Values estimated by a neural network for materials that may not exist

Cu(001) on an OsB2(210) substrate by ML-r2SCAN+rVV10 => interfacial distance 1.14 angstrom
Ga(010) on BeO(10−10) (wurtzite structure) by ML-r2SCAN+rVV10 => interfacial distance 2.67 angstrom
Pd(111) on a LiCl(001) substrate by ML-r2SCAN+rVV10 => interfacial distance 2.71 angstrom
Nb(110) on a TiO2-terminated BaTiO3(001) substrate by ML-r2SCAN+rVV10 => interfacial distance 1.73 angstrom
CuAu(101) on a PbO(001) substrate by ML-r2SCAN+rVV10 => interfacial distance 2.66 angstrom
Rh(111) on a V2C(111) substrate by ML-r2SCAN+rVV10 => interfacial distance 1.48 angstrom
Pt(111) on a TiAl-terminated Ti3AlC(001) substrate by ML-r2SCAN+rVV10 => interfacial distance 2.02 angstrom
Au(111) on a Ga-terminated Ti2GaC(0001) substrate by ML-r2SCAN+rVV10 => interfacial distance 2.15 angstrom
TiN(001) on an IrSi(011) substrate by ML-r2SCAN+rVV10 => interfacial distance 1.92 angstrom
NiAl(110) on a MoN(10−10) substrate by ML-r2SCAN+rVV10 => interfacial distance 1.73 angstrom
Ca(001) on a Ta-terminated ε-TaN-type TaN(0001) substrate by ML-r2SCAN+rVV10 => interfacial distance 2.47 angstrom
Be(0001) on TaN(10−11) (ε-TaN structure) by ML-r2SCAN+rVV10 => interfacial distance 1.41 angstrom
Sn(100) on a TiSi(110) substrate by ML-r2SCAN+rVV10 => interfacial distance 1.95 angstrom
Re(0001) on an IrO2(101) substrate by ML-r2SCAN+rVV10 => interfacial distance 1.44 angstrom
Al(111) on an Al-terminated V2AlC(0001) substrate by ML-r2SCAN+rVV10 => interfacial distance 2.38 angstrom
W(110) on B-ended MoB2(0001) (rhombohedral MoB2 structure) by ML-r2SCAN+rVV10 => interfacial distance 1.83 angstrom